Surrogate-model predictions

ML-HSE06 predicts that Mo on C moving with a neighbouring V_C in the +3 charge state in SiC (4H) has a migration barrier of 5.32 eV.
ML-HSE06 gives a complex of Ta replacing a Hf atom and interstitial Co in monoclinic HfO2 a complex binding energy, Ta_Hf(-1) + Co_i(-1) → Ta_Hf–Co_i(-2) of 0.32 eV.